Estimates, from a fitted model

For each compound: ML-estimated refractive index; ML-estimated room-temperature thermal conductivity [W/(m K)]
Ho₂Pt₂O₇ 2.5, 5.8
RbSbO₃ 1.7, 3.89
K₆Dy₄Si₃S₁₅ 2.1, 1.03
InBMgO₄ 1.8, 7.2
GaLa(SO3)3 1.7, 2.01
Rb₃TmPCl₃O₁₆ 1.5, 0.93
Na4FeSi2AsS10 2.1, 1.15
K₂Mg₂(SeO₄)₃ 1.6, 2.04